Approximate values from a learned model for real and hypothetical materials (not calculations)

Immm Nb3B4(001) on P-3m1 CaZn2As2(10-11); ML-r2SCAN+rVV10 with HSE06 band edges (remark: this method failed a lab check); n-type SBH 0.50 eV
Fm-3m Pt(111) on Fm-3m NaCl(100), fit 3; ML-r2SCAN+rVV10 with HSE06 band edges (remark: this method failed a lab check); n-type SBH 3.44 eV
orthorhombic VB(010) on a rock-salt MgO(100) substrate, lattice match 2; ML-r2SCAN+rVV10 with HSE06 band edges (remark: this method failed a lab check); n-type SBH 2.03 eV
hexagonal Ti2AlC(0001) on a chalcopyrite-type CuPN2(100) substrate; ML-r2SCAN+rVV10 with HSE06 band edges (remark: this method failed a lab check); n-type SBH 2.02 eV
P63/mmc Sr(10-11) on Fm-3m Na2Te(110); ML-r2SCAN+rVV10 with HSE06 band edges (remark: this method failed a lab check); n-type SBH 0.23 eV
bcc V(110) on a cubic La2O3(110) substrate; ML-r2SCAN+rVV10 with HSE06 band edges (remark: this method failed a lab check); n-type SBH 0.75 eV
tetragonal YSi2(101) on a hexagonal BaAgSb(10-12) substrate; ML-r2SCAN+rVV10 with HSE06 band edges (remark: this method failed a lab check); n-type SBH 0.43 eV
cubic BaMoO3(100) on a tetragonal La2O2Te(103) substrate; ML-r2SCAN+rVV10 with HSE06 band edges (remark: this method failed a lab check); n-type SBH 1.38 eV